Estimated by a model fitted to DFT

ML-predicted r2SCAN+rVV10 predicts that Pm3̄m LaZn(110) deposited on P6₃/mmc Sr(0001) has an ideal work of separation (W_sep) of 1.1 J/m2.
ML-predicted r2SCAN+rVV10 predicts that I4̄3d Cu₁₅Si₄(110) deposited on Fm3̄m LaTe(100) has an ideal work of separation (W_sep) of 1.9 J/m2.
ML-predicted r2SCAN+rVV10 gives P6/mmm TaB2(0001) on Im-3m K(110) an ideal work of separation (W_sep) of 1.4 J/m2.
ML-predicted r2SCAN+rVV10 predicts that C2/m Nb₂Se(001) deposited on C2/m TiO(201) has an ideal work of separation (W_sep) of 1.7 J/m2.
ML-predicted r2SCAN+rVV10 gives P6₃/mmc C(0001) deposited on Pm3̄m YPt₃(111) an ideal work of separation (W_sep) of 0.7 J/m2.
ML-predicted r2SCAN+rVV10 gives Cmcm Hf₃AlN(010) deposited on P3̄1m CdAs₂O₆(101̄1) (remark: this method failed a lab check: work of separation) an ideal work of separation (W_sep) of 4.7 J/m2.
ML-predicted r2SCAN+rVV10 predicts that I4₁/amd Sn(100) deposited on Fd3̄m CoAl₂O₄(111) (remark: this method failed a lab check: work of separation) has an ideal work of separation (W_sep) of 1 J/m2.
ML-predicted r2SCAN+rVV10 predicts that orthorhombic perovskite-type NaTaO₃(010) covered by AgMg(110) (remark: this method failed a lab check: a work of adhesion's change between two substrates) has a separation work of 0.7 J/m2.
ML-predicted r2SCAN+rVV10 predicts that Ibam V₆Si₅(010) deposited on P4/nmm InBi(001) has an ideal work of separation (W_sep) of 1.5 J/m2.
ML-predicted r2SCAN+rVV10 predicts that Pm3̄m CoGa(110) deposited on P4₂/mnm MoO₂(101) has an ideal work of separation (W_sep) of 1.8 J/m2.
ML-predicted r2SCAN+rVV10 gives orthorhombic perovskite-type CaTiO₃(100) covered by Au(001) (remark: this method failed a lab check: a work of adhesion's change between two substrates) a separation work of 0.8 J/m2.
ML-predicted r2SCAN+rVV10 predicts that F4̄3m SiGe(110) deposited on P3̄m1 Mg₃Sb₂(0001) has an ideal work of separation (W_sep) of 1.1 J/m2.
ML-predicted r2SCAN+rVV10 predicts that Bi(0001) on Nb2C(01−11) (anti-CdI2 structure) (remark: this method has passed no lab check, and failed one on pairs that react) has a separation work of 1.5 J/m2.
ML-predicted r2SCAN+rVV10 predicts that berlinite-type GaPO₄(011̄2) covered by Pb(001) (remark: this method failed a lab check: a work of adhesion's change between two substrates) has a separation work of 0.3 J/m2.
ML-predicted r2SCAN+rVV10 gives Immm V₃B₄(001) deposited on I4/mmm Ba₂ZrO₄(001) (remark: this method failed a lab check: work of separation) an ideal work of separation (W_sep) of 1.6 J/m2.
ML-predicted r2SCAN+rVV10 gives Pm3̄m Pd₃Sn(100) deposited on Pm3̄m ThRh₃(100) an ideal work of separation (W_sep) of 4.4 J/m2.